Output of a DFT surrogate for materials that may not exist (not first-principles results).

[ML-DFT-r2SCAN] Cs3La(VO4)2 [P-3m1]: electron effective mass = 1.9 m_e
[ML-r2SCAN+rVV10] Zr2Te4O11Cl2 [Pm]: electron effective mass = 1.4 m_e
[ML-r2SCAN+rVV10] Fr2Ag3HgTeS3Cl5 [P-1]: electron effective mass = 1.4 m_e
[ML-DFT-r2SCAN] TbPS [Pnma]: electron effective mass = 0.3 m_e
[ML-r2SCAN+rVV10] TlLuP2S6 [P21]: electron effective mass = 1.5 m_e
[ML-DFT-r2SCAN] CeBiS2Te [I4mm]: electron effective mass = 0.4 m_e
[ML-r2SCAN+rVV10] Cs2Be3Te2As4 [I-4]: electron effective mass = 0.6 m_e
[ML-DFT-r2SCAN] SnBSe3 [P1]: electron effective mass = 0.6 m_e
[ML-r2SCAN+rVV10] Rb3TlIn2Te6 [C2/m]: electron effective mass = 0.4 m_e
[ML-DFT-r2SCAN] NaLi3S2 [C2/m]: electron effective mass = 0.4 m_e
[ML-r2SCAN+rVV10] C12H10N2S6 [P-4m2]: electron effective mass = 4 m_e
[ML-DFT-r2SCAN] CsLa(CO3)2 [C2/c]: electron effective mass = 2.3 m_e
[ML-DFT-r2SCAN] Li7N2At [R3m]: electron effective mass = 0.3 m_e
[ML-DFT-r2SCAN] Li3Mg2F7 [I4/mmm]: electron effective mass = 0.6 m_e
[ML-r2SCAN+rVV10] Hg2PuBr6 [Cm]: electron effective mass = 19 m_e
[ML-r2SCAN+rVV10] InB4Sb5 [R3m]: electron effective mass = 0.3 m_e
[ML-DFT-r2SCAN] Na3Ca2AmO6 [C2/m]: electron effective mass = 13 m_e
[ML-r2SCAN+U] SrCr2FeP8O26 [P-1]: electron effective mass = 26 m_e
[ML-DFT-r2SCAN] Na2HgS2 [Pbca]: electron effective mass = 0.6 m_e
[ML-DFT-r2SCAN] NaNbO3 [R3m]: electron effective mass = 0.8 m_e
[ML-DFT-r2SCAN] KPdIO6 [P312]: electron effective mass = 4 m_e
[ML-DFT-r2SCAN] Ga(OH)F2 [Pnma]: electron effective mass = 0.5 m_e
[ML-r2SCAN, without spin-orbit coupling, over all directions] Al2Ga3Ag10B5Se20 [P21]: electron effective mass = 0.20 m_e
[ML-r2SCAN+U] RbF·H2O [Pnma]: electron effective mass = 0.5 m_e